Rough figures, taken from calculations and perturbed at random

Calculations on substitutional La on the Al site as a nearest neighbour of F occupying one O site in α-Al2O3 with approximate HSE06 yield a thermodynamic +2/+1 level above the valence band of -0.05 eV.
With approximate HSE06, we obtain for the 1NN complex of the Ti_Zr substitutional defect with substitutional Hf on the Zr site in baddeleyite (ZrO2) a complex binding energy for total charge +1 of 0.03 eV.
Calculations on a vacant Hf site in ferroelectric orthorhombic HfO2 with approximate HSE06 (remark: v_Hf(0) can rearrange into a lower defect; the host may rearrange around v_Hf(0); the host may rearrange around v_Hf(-1); v_Hf can rearrange into a lower defect) yield a transition level for 0/-1 relative to the VBM of 1.92 eV.
With approximate HSE06, we obtain for one Cl atom in place of a host C atom and a single Ga atom replacing Si side by side in 4H-SiC a -1/-2 level relative to the VBM of 2.86 eV.
Calculations on interstitially diffusing Ca carrying total charge +2 in Hf0.5Zr0.5O2 in hafnia's polar orthorhombic form, with Hf and Zr in alternate (001) planes with approximate HSE06 (remark: r2SCAN's barrier changed by +0.34 eV from the smaller supercell to the larger, so it may not be converged in the cell's size) yield a migration energy (along [1 0 0]) of 2.38 eV.
Calculations on the 1NN complex of Sn at a site normally held by Ga with an extra N atom between lattice sites in wurtzite GaN with approximate HSE06 yield a ε(+1/0) measured down from the conduction band edge of 1.37 eV.
With approximate HSE06, we obtain for the C_N-V_N complex in wurtzite AlN a ε(0/-1) referenced to the valence band edge of 4.56 eV.